Estimates, from a fitted model

Columns: ML-estimated enthalpy of formation [eV/atom]; ML-estimated melting temperature [K]
TbZn11 -0.24 1100
In2AgS3I -0.61 1100
La2Sc -0.06 1200
RbMgH3 -0.35 880
Li3ZnI5 -1.22 680
CMo8 -0.03 2400
NaMgCl3 -2.18 780
DySiFeO5 -2.97 1800